| crystal | space group | system | method | remark | result |
|---|---|---|---|---|---|
| C1 F1 Gd1 N2 | Pnma | (001) face | ML-DFT-r2SCAN | - | ionization energy 6.15 eV |
| antimony in titanium at 400 K | - | - | ML-DFT-r2SCAN | - | intergranular segregation free energy -0.33 eV |
| barium zinc gallium oxide BaZnGa$_{2}$O$_{5}$ | C2 | - | ML-DFT-r2SCAN | - | total (electronic + ionic) dielectric constant 11.3 |
| Pt31MoS32 | Imm2 | (105) surface | ML-DFT-r2SCAN | - | ionization energy 5.53 eV |
| vanadium palladium copper phosphide VPdCuP$_{2}$ | Pnma | (101) face | ML-r2SCAN+rVV10 | - | work function Φ 4.93 eV |
| barium iron oxide BaFe$_{4}$O$_{7}$ | P6$_{3}$/m | - | ML-r2SCAN+U | without LO-TO splitting | highest-frequency Γ mode without LO–TO splitting 771 cm⁻¹ |
| orthorhombic Ag$_{2}$O$_{3}$(010)/tetragonal Ba$_{2}$OTe(001) heterojunction | - | - | ML-r2SCAN+rVV10 with HSE06 band edges | - | band offset VBM(Ag$_{2}$O$_{3}$) − VBM(Ba$_{2}$OTe) -0.93 eV |
| Au5 La5 Pd1 Y1 Zn2 | Pbam | - | ML-DFT-r2SCAN | - | intraband plasma frequency 2.91 eV |
| hexagonal WN(10$\bar{1}$2) on orthorhombic OsP$_{2}$(101) | - | - | ML-r2SCAN+rVV10 with HSE06 band edges | this method failed a lab check | electron Schottky barrier 0.64 eV |
| ruthenium titanium oxide RuTiO$_{4}$ | I4$_{1}$md | paired Ti-on-Ru and Ru-on-Ti antisites, charge: 0 | ML-DFT-r2SCAN | - | site-exchange energy for two neighboring atoms -0.14 eV |
| a-Si-La-O (cation ratio Si:La = 93:7) | - | - | ML-DFT-r2SCAN | a learned potential made the glass | energy of formation (E$_{form}$) -2.98 eV per atom |
| ordered Rb$_{0.5}$Li$_{0.5}$BSBr$_{2}$ | P1 | (010) face | ML-DFT-r2SCAN | - | E$_{surf}$ 0.11 J/m^2 |